Machine-learning estimates, not calculations

ZnO, complex of Zn-site Ag and a missing Zn atom
functional: surrogate HSE06
remark: shallow levels aren't counted
acceptor ionization energy (0/-1): 0.87 eV

2H-MoS2 in P63/mmc, B on Mo's site next to interstitial Ni
functional: ML-estimated HSE06
remark: shallow levels aren't counted
acceptor level (0/-1) below E_c: 1.31 eV

rhombohedral perovskite LaAlO3, complex of O-site F and La-site Mn
functional: surrogate HSE06
remark: shallow levels aren't counted
donor level (+1/0) above E_v: 1.92 eV

HfO2 in Pca21, Na on Hf's site next to Ti on Hf's site
functional: ML-estimated HSE06
remark: shallow levels aren't counted
transition level (-4/-5) above E_v: 5.76 eV

wurtzite BeO in P63mc, interstitial Zr (Zr_i) diffusion, +4 charge state
functional: estimated HSE06
migration barrier: 2.75 eV

GaN, complex of Ga-site In and Ga-site Y
functional: estimated HSE06
E_bind (energy released on pairing) for neutral defects: -0.05 eV

β-Si3N4 in P63/m, interstitial vanadium diffusion, +1 charge state
functional: ML-estimated HSE06
migration barrier: 0.63 eV

monoclinic ZrO2 in P21/c, complex of Zr-site Ba and Zr-site Ta
functional: estimated HSE06
E_bind (energy released on pairing) for (Ba_Zr–Ta_Zr)⁻² from Ba_Zr⁻² + Ta_Zr⁰: 0.17 eV

InGaZnO4 in P2/m, complex of Ga-site As and Zn-site Ba, atomically ordered alloy
functional: ML-HSE06
remark: shallow levels aren't counted
transition level (+2/0) above E_v: 2.72 eV

α-quartz SiO2 in P3221, interstitial Cr (Cr_i) diffusion, +1 charge state
functional: estimated r²SCAN
migration barrier: 0.42 eV

AlN, complex of Al-site Fe and Al-site Si
functional: ML-HSE06
remark: shallow levels aren't counted
donor ionization energy (+1/0): 2.86 eV

CdTe, complex of Te-site P and an O interstitial defect
functional: ML-estimated HSE06
E_bind (energy released on pairing) for neutral defects: 0.88 eV